About these data: all values are estimated by a machine-learned model of the named method and are neither calculated nor measured. Some random noise has been added.

Note that the estimated HSE06 pair binding energy (energy of the isolated neutral defects minus that of the neutral pair) for SiGe (F-43m) containing Pt substituting for Si and F on the Si sublattice as nearest neighbours is 1.3 eV.
Applied to the dopant-decorated vacancy In4V in silicon after capturing one Ru atom in an interstitial position, estimated HSE06 gives the sequential binding energy (energy with which the preformed neutral cluster holds one further neutral interstitial) as 1.3 eV.
System: the nearest-neighbour pair of the Fe interstitial and Zn occupying one Si site in SiGe, ordered as zinc blende (the real alloy is random); functional: estimated HSE06; binding energy (cost of moving the two defects far apart, all species neutral): 1.8 eV.
Estimated r2SCAN predicts the interfacial segregation energy for Hf at an interstitial site at the interface that Ge(001) forms with Ti5Si3 (remark: an idealized interface) to be about -2.11 eV.
Question: For an interstitial Cl atom as a nearest neighbour of an extra Pt atom between lattice sites in Y2O3 (Ia-3), what is the defect binding energy (pair and separate parts all uncharged, positive means bound) in estimated HSE06? Answer: 3.2 eV.
Entry for MoSi2(001) (molybdenum disilicide structure) coated with TiN(001), with H at a dose of 7.3e14 cm^-2 at the boundary (remark: not checked against measurements): estimated r2SCAN work of separation (relaxed separated slabs minus the joined interface, per unit area, with the impurity on its preferred side) = 1.09 J/m2.
For Se substituting for Si at the buried interface of Nb3In (relaxed from COD 1538629)-covered Si(111) (remark: an idealized interface), the segregation energy per dopant atom at the estimated r2SCAN level of theory is about -2.5 eV.
Applied to W(110) in contact with rock salt-type ZrC(001) across an interface containing C at 13.6 atoms per nm² (remark: this method has passed no lab check, and failed one on pairs that react), estimated r2SCAN+rVV10 gives the relaxed interfacial work of separation as about 3.14 J/m².
The estimated r2SCAN+rVV10 prediction for the relaxed work of separation (impurity left on the energetically preferred surface) of the CoAl(110)/Al-ended aluminium diboride-type AlB2(0001) junction incorporating 11.7 C atoms per square nanometre (remark: this method has passed no lab check, and failed one on pairs that react) is about 2.0 J/m².
The value we adopt for the estimated r2SCAN interfacial work of separation (both surfaces relaxed, impurity retained by the one that binds it more strongly) of the Au(001)/Ru-ended caesium chloride-type RuSi(111) stack with 4.3 atoms/nm² of Mn between the layers (remark: not checked against measurements) is 2.54 J/m².
The value we adopt for the estimated HSE06 attachment energy (one extra neutral interstitial joining a neutral cluster, positive if bound) of the complex formed when one W atom in an interstitial position joins the vacancy-dopant cluster Sn2V in Si is about 2.6 eV.
Checked the estimated r2SCAN+rVV10 work of separation (relaxed, with the impurity staying on whichever surface gives the lower energy) for In(101) in contact with TaSi2(11-21) (C40 structure) across an interface containing Ti at an areal density of 4.3 nm^-2 (remark: this method has passed no lab check, and failed one on pairs that react) and got 2.4 J/m².
If you need the best-site segregation energy for Mg on the Si sublattice at the boundary between Si(111) and a film of NbGe2 (remark: an idealized interface), estimated r2SCAN gives about -2.8 eV.
[estimated r2SCAN+rVV10] The work of separation after relaxation for Ir(111) on TiN(110) (rock salt structure) with 10.3 atoms/nm² of Cl trapped beneath the film (remark: this method has passed no lab check, and failed one on pairs that react) is 1.1 J/m².
As for a complex of one S atom in place of a host O atom and an extra Mo atom between lattice sites at nearest-neighbour separation in rutile TiO2, the pair stabilization energy (energy saved by combining two neutral defects into a neutral complex) with estimated HSE06 comes out at 0.50 eV.
Question: For the TiN(001)/MoSi2(001) (molybdenum disilicide structure) interface with 0.10 ML of Cr (remark: this method has passed no lab check, and failed one on pairs that react), what is the interfacial work of separation in estimated r2SCAN+rVV10? Answer: 2.48 J/m².
Estimated HSE06 | the W_i defect paired with the Bi_Ge substitutional defect at nearest-neighbour distance in SiGe (remark: all defects neutral) | pair binding energy | 0.4 eV
